Rough figures, taken from calculations and perturbed at random.

The migration barrier in all three dimensions that approximate HSE06 assigns to Pd_{i} diffusion in cadmium(II) telluride (F-43m, #216, zinc-blende, q = 0) is about 0.3 eV.
Question: For Ge migration by the vacancy mechanism in GaP (F-43m, zinc-blende, on Ga's site, paired with a vacancy of Ga, charge -2), what is the migration barrier in all three dimensions in approximate HSE06? Answer: 2.4 eV.
Our approximate r2SCAN estimate of the migration barrier in all three dimensions for the Zn–vacancy pair moving on the Ir sublattice in iridium (Fm-3m, #225, fcc) is about 2.15 eV.
Note on Ga_{i} diffusion in aluminum(III) oxide (R-3c, #167, corundum, q = +3): migration barrier in all three dimensions with approximate HSE06 is 2.65 eV.
Within the approximate HSE06 approximation, the energy barrier for migration along [1 2 -1] for Br_{i} diffusion in lithium metatantalate (R3c, #161, rhombohedral, q = +1) takes the value 1.3 eV.
Approximate HSE06 energy barrier for migration along [0 0 1] for interstitial vanadium diffusion in germanium(IV) oxide (P4_2/mnm, #136, rutile, q = +3, unpaired electrons: 2): 0.68 eV.
The approximate HSE06 barrier to migration along the (0 0 1) plane for B_{i} diffusion in tungsten(IV) selenide (P6_3/mmc, #194, bulk 2H, q = -1) is 1.6 eV.
In the case of the C–vacancy pair moving on the O sublattice in gallium sesquioxide (C2/m, #12, β-phase, q = 0), the energy barrier for migration along [0 1 0] from approximate r2SCAN is about 2.55 eV.
Using approximate HSE06, we find that the migration barrier in all three dimensions for C_{i} diffusion in strontium titanium trioxide (I4/mcm, #140, tetragonal, q = +4) is about 2.18 eV.
Approximate HSE06 | H_{i} diffusion in germanium (Fd-3m, #227, diamond-cubic, q = +1) | migration barrier in all three dimensions | 0.6 eV
With the approximate r2SCAN functional, the barrier to migration along the (0 0 1) plane for the N–vacancy pair moving on the O sublattice in lanthanum sesquioxide (P-3m1, #164, hexagonal, q = +1) works out to 0.8 eV.
Turning to F_{i} diffusion in nickel disilicide (Fm-3m, #225, fluorite-type), the approximate r2SCAN migration barrier in all three dimensions amounts to about 1.1 eV.
The value we adopt for the approximate HSE06 barrier to migration along the (0 0 1) plane of O migration by the interstitial mechanism in BN (P63/mmc, hexagonal, charge -2) is about 0.31 eV.
Approximate r2SCAN | the Zn–vacancy pair moving on the Al sublattice in aluminium nitride (P6_3mc, #186, wurtzite, q = -4) (remark: The guest and the vacancy have formal charges of one sign, so they may repel, and be kept together only by the definition) | barrier to migration along the (0 0 1) plane | 2.26 eV
The approximate HSE06 functional places the migration barrier in all three dimensions for Pd migration by the interstitial mechanism in ZnTe (F-43m, zinc-blende, charge 0) at 0.17 eV.
When Co_{i} diffusion in moly disulfide (P6_3/mmc, #194, bulk 2H, q = +1, unpaired electrons: 2) is treated with approximate r2SCAN, the barrier to migration along the (0 0 1) plane is 0.14 eV.
